Formula & Symmetry & Method & Photon energy at which the direct absorption coefficient reaches 1 μm⁻¹ [eV] \\
\hline
HgTlAlSe4 & I-4 & ML-r²SCAN+rVV10 shifted to the HSE06 gap & 1.53 \\
SrCd(PS$_4$)$_2$ & C2/m, No. 12 & ML-r²SCAN+U shifted to the HSE06 gap & 3.31 \\
AlMn$_2$Si$_6$ & C222, No. 21 & ML-r²SCAN shifted to the HSE06 gap & 1.24 \\
RbAg2PSe4 & I222 & ML-r²SCAN+rVV10 shifted to the HSE06 gap & 2.45 \\
Na$_2$CdSiO$_4$ & I$\bar{4}$, No. 82 & ML-r²SCAN shifted to the HSE06 gap & 4.77 \\
Sb$_2$NI$_2$Cl & Ibam, No. 72 & ML-r²SCAN+rVV10 shifted to the HSE06 gap & 2.45 \\
In$_2$I$_2$Br$_4$O$_5$F$_{10}$ & P$\bar{1}$, No. 2 & ML-r²SCAN+rVV10 shifted to the HSE06 gap & 3.58 \\
Co$_3$V$_2$Si$_3$O$_{12}$ & P$\bar{1}$, No. 2 & ML-r²SCAN+U shifted to the HSE06 gap & 2.64 \\
Rb$_2$PdBr$_4$Cl$_2$ & I4/mmm, No. 139 & ML-r²SCAN+rVV10 shifted to the HSE06 gap & 2.19 \\
PbSe$_2$ & I2$_1$3, No. 199 & ML-r²SCAN shifted to the HSE06 gap & 1.20 \\
Pb$_2$Bi$_2$S$_5$ & P$\bar{3}$m1, No. 164 & ML-r²SCAN+rVV10 shifted to the HSE06 gap & 1.61 \\
Mg$_2$BeCdHgSe$_5$ & Imm2, No. 44 & ML-r²SCAN+rVV10 shifted to the HSE06 gap & 2.13 \\
MnVCl$_6$ & P3m1, No. 156 & ML-r²SCAN+U+rVV10 shifted to the HSE06 gap & 1.71 \\
Ag$_3$NbS$_4$ & P$\bar{4}$3m, No. 215 & ML-r²SCAN+rVV10 shifted to the HSE06 gap & 3.06 \\
Ni$_3$GeS$_5$ & P2$_1$2$_1$2$_1$, No. 19 & ML-r²SCAN+rVV10 shifted to the HSE06 gap & 1.87 \\
NaAlSe$_2$ & R$\bar{3}$m, No. 166 & ML-r²SCAN+rVV10 shifted to the HSE06 gap & 3.17 \\
KRbGeO$_2$S & C2/m, No. 12 & ML-r²SCAN shifted to the HSE06 gap & 4.69 \\
MgTlAlGeAs$_4$ & I$\bar{4}$, No. 82 & ML-r²SCAN+rVV10 shifted to the HSE06 gap & 1.19 \\
GeAlP & C2/m, No. 12 & ML-r²SCAN shifted to the HSE06 gap & 1.75 \\
Au2ZnSiSe4 & P21 & ML-r²SCAN+rVV10 shifted to the HSE06 gap & 2.42 \\
RbPaAs$_2$ & R$\bar{3}$m, No. 166 & ML-r²SCAN+rVV10 shifted to the HSE06 gap & 1.99 \\
SrBiBS$_4$ & C2/m, No. 12 & ML-r²SCAN shifted to the HSE06 gap & 2.97 \\
Ag$_2$HfTiO$_5$ & P$\bar{1}$, No. 2 & ML-r²SCAN shifted to the HSE06 gap & 3.47 \\
Sr$_2$BiSc$_3$O$_8$ & R3m, No. 160 & ML-r²SCAN shifted to the HSE06 gap & 4.38 \\